compound  symmetry  case  theory  remark  result
Ga(010)/baryte-structured BaSO4(100) stack  -  -  ML-r²SCAN+rVV10  this method failed a lab check  work of separation (WoS) 0.40 J/m²
In0.125Ga0.875As0.125Sb0.875/Ga0.4375Al0.5625As heterojunction grown on InAs(001)  -  -  ML-HSE06 + spin-orbit coupling  this method failed a lab check  conduction band discontinuity ΔEc (positive if higher in the second layer) 0.02 eV
Sr3HfO5  I4/mcm  -  ML-HSE06 hybrid DFT  -  high-frequency relative permittivity 3.36
BaBr2 (310)  P4_2/mnm  -  ML-r2SCAN meta-GGA  -  surface formation energy 0.19 J/m²
BaAgInTe2  R3m  tellurium-on-barium antisite, at the allowed chemical potentials that minimize its formation energy  ML-r²SCAN with HSE06 band edges  further charges may be stable  defect formation energy at mid-gap 1.04 eV
Y2FeIn8 (101)  P4/mmm  -  ML-r2SCAN meta-GGA  -  surface formation energy 0.90 J/m²
CuZn(110)/1L Sb2Te3 junction  -  -  ML-r²SCAN+rVV10 with HSE06 band edges  this method failed a lab check  n-type Schottky barrier height -0.29 eV
Ni2Al2Si  P3m1  -  ML-r2SCAN meta-GGA  -  K0 162 GPa
La8Sc8Re2Ge2N17  P4/mmm  -  ML-r2SCAN meta-GGA  -  K0 153 GPa
amorphous Hf69La23Si8 oxide  -  -  ML-r2SCAN meta-GGA  a learned potential made the glass  total dielectric constant (electronic + ionic) 19.1
a-Lu0.58Si0.22W0.2Ox  -  -  ML-r2SCAN meta-GGA  a learned potential made the glass  total dielectric constant (electronic + ionic) 11.6
Zn4Fe3Sn10Sb3  Cmcm  -  ML-r2SCAN meta-GGA  -  estimated bandgap 0.00 eV
a-B0.74Ca0.26Ox  -  -  ML-r²SCAN+rVV10  a learned potential made the glass  density 2.45 g/cm3
Pt3AgSn6 (101)  I4/mmm  -  ML-r2SCAN meta-GGA  -  work function φ 4.34 eV
La3Si2Se7Cl3  P2_1  -  ML-r2SCAN meta-GGA  -  low-frequency dielectric constant 12.9
β-Ga1.25Al0.75O3/β-AlGa0.5In0.5O3 heterojunction grown on β-Ga2O3(010)  -  -  an ML model of a dielectric-dependent hybrid + spin-orbit coupling  this method failed a lab check  conduction band discontinuity ΔEc (positive if higher in the second layer) -0.74 eV
trirutile ZnTa2O6  -  -  ML-HSE06 hybrid DFT  -  low-frequency dielectric constant 39.5
amorphous As76Sc11Al10Ta3 oxide  -  -  ML-HSE06 hybrid DFT  a learned potential made the glass  estimated Eg including tail states 4.64 eV
CaZnVO4F  C2/c  -  ML-r2SCAN meta-GGA  -  low-frequency dielectric constant 13.7
β-Ga2O3/β-AlGa0.75In0.25O3 heterojunction grown on β-Al1.5Ga0.5O3(001)  -  -  an ML model of a dielectric-dependent hybrid + spin-orbit coupling  this method failed a lab check  conduction band discontinuity ΔEc (positive if higher in the second layer) 0.53 eV
Cs8SnSb4  Fd-3m  -  ML-r²SCAN+rVV10  -  electron effective mass 0.34 m0
Lu6Si4Se17  P2/c  Lu migration by the vacancy mechanism, charge: 3, path: the easiest  ML-HSE06 on a learned potential's paths  -  migration barrier 1.14 eV
Ta3V6Fe12Mo5Ru10  Immm  -  ML-r2SCAN meta-GGA  without LO-TO splitting  highest phonon wavenumber at q = 0 (without LO–TO splitting) 319 cm^-1
interface between crystalline NbWC2 and a-HfO2  -  -  ML-r2SCAN meta-GGA  a learned potential made the glass  unrelaxed work of separation 1.55 J/m²